Estimates, from a fitted model

# ML-estimated refractive index n; ML-estimated room-temperature thermal conductivity [W/m·K]; ML-estimated Young modulus [GPa]; ML-estimated melting temperature T_m [K]; ML-estimated enthalpy of formation [eV per atom]
Ca0.155Cd0.155Sr0.38Ba0.31F2: 1.47 1.20 76 1366 -3.88
MnH4(BrO)2: 1.72 1.37 27.7 546 -1.13
AlCd2SbCl4: 2.07 0.92 26.3 730 -1.15
LiCa3O5: 1.79 3.20 120 1725 -2.60
K3LiFeCl6: 1.60 0.98 26.4 744 -1.92
La0.04Sc0.04Mn0.98Fe0.01Sn0.97B1.96O6: 1.83 6.9 173 1559 -2.39
HoBrO: 2.01 3.44 69 1703 -3.29
Rb2Zn0.4Mg1.6Cr3O12: 1.86 1.91 54 1096 -2.10
Li3MgC2BrO6: 1.57 1.78 64 1028 -2.12
Mo5Na4O22P2: 1.86 2.11 57 980 -2.18
Na3F0.4Cl0.6O: 1.57 2.80 58 1099 -1.86
Cd0.8Hg0.2I2: 2.25 0.500 19.9 680 -0.62
F-43m Zn0.986Te0.755Sb0.1943Ga0.0648: 3.09 3.82 62 1321 -0.47
Sr3CaTa2O9: 1.98 2.33 181 2462 -3.35
SrCu3I2O9: 2.03 1.45 75 1148 -1.10
RbBrCl2: 1.69 0.56 12.6 425 -1.22